Estimates for ideal, clean interfaces

estimated r²SCAN+rVV10 gives cubic aluminum arsenide (110) deposited on rhombohedral RbDyS2(0001) a W_sep of 0.18 J m-2.
estimated r²SCAN+rVV10 gives cubic trinickel silicide (100) deposited on orthorhombic nickel monoboride (110) a W_sep of 4.28 J m-2.
estimated r²SCAN+rVV10 gives rhombohedral Pt2Te3(0001) deposited on cubic erbium arsenide (100) a W_sep of 0.55 J m-2.
estimated r²SCAN+rVV10 gives cubic SrTl(111) deposited on orthorhombic Ge2ON2(100) (remark: this method failed a lab check: work of separation) a W_sep of 3.02 J m-2.
estimated r²SCAN+rVV10 gives cubic zinc sulfide (110) deposited on tetragonal Sr2ZnN2(001) a W_sep of 0.54 J m-2.
estimated r²SCAN+rVV10 predicts that orthorhombic FeAl6(001) deposited on tetragonal NbRu(101) has a W_sep of 3.73 J m-2.
estimated r²SCAN+rVV10 gives Ir(001) on WSi2(001) (molybdenum disilicide structure) (remark: this method has passed no lab check, and failed one on pairs that react) a W_sep of 5.39 J m-2.
estimated r²SCAN+rVV10 predicts that iron(110)/lithium carbonate (001) (remark: this method failed a lab check: a work of adhesion's change between two substrates) has a W_sep of 0.56 J m-2.
estimated r²SCAN+rVV10 predicts that cubic barium telluride (100) deposited on hexagonal beryllium oxide (11-20) has a W_sep of 0.36 J m-2.
estimated r²SCAN+rVV10 gives monoclinic CuAl(11-2) deposited on hexagonal tantalum diboride (10-11) a W_sep of 2.65 J m-2.
estimated r²SCAN+rVV10 gives P63/mmc Zr2InN(0001) on C2/c CaGa4O7(20-1) (remark: this method failed a lab check: work of separation) a W_sep of 2.56 J m-2.
estimated r²SCAN+rVV10 gives tetragonal zirconium monosulfide (001) deposited on cubic MgAu(100) a W_sep of 1.02 J m-2.
estimated r²SCAN+rVV10 gives Fddd Sc2Te3(001) on P-43m Cu3TaTe4(110) a W_sep of 0.69 J m-2.
estimated r²SCAN+rVV10 gives orthorhombic Ir2Si(010) deposited on cubic niobium-germanium(100) a W_sep of 4.52 J m-2.
estimated r²SCAN+rVV10 gives tetragonal silver zinc tin sulfide (001) deposited on cubic rubidium auride (110) a W_sep of 0.79 J m-2.
estimated r²SCAN+rVV10 predicts that hexagonal yttrium disilicide (11-20) deposited on cubic palladium(100) has a W_sep of 3.86 J m-2.
estimated r²SCAN+rVV10 predicts that cubic palladium(110) deposited on gallium selenide (0001) [P6_3/mmc] (remark: this method failed a lab check: work of separation) has a W_sep of 1.13 J m-2.
estimated r²SCAN+rVV10 predicts that hexagonal Hf5Si3(0001) deposited on cubic HoHg(111) has a W_sep of 2.9 J m-2.
estimated r²SCAN+rVV10 gives tetragonal ditungsten boride (001) deposited on cubic Co2FeSi(100) a W_sep of 6.37 J m-2.
estimated r²SCAN+rVV10 gives Pnna GeAsSe(001) on I41/a ZrGeO4(001) a W_sep of 0.41 J m-2.
estimated r²SCAN+rVV10 gives silver(001)/disilicon dinitride oxide (110) (remark: this method failed its lab check) a W_sep of 1.18 J m-2.
estimated r²SCAN+rVV10 predicts that hexagonal magnesium(0001) deposited on hexagonal cadmium selenide (10-10) (remark: this method failed a lab check: work of separation) has a W_sep of 0.77 J m-2.
estimated r²SCAN+rVV10 predicts that cubic ScPd3(111) deposited on cubic LaPt2(111) has a W_sep of 3.34 J m-2.
estimated r²SCAN+rVV10 gives CuPd(110)/tantalum(V) nitride (110) (remark: this method failed its lab check) a W_sep of 1.82 J m-2.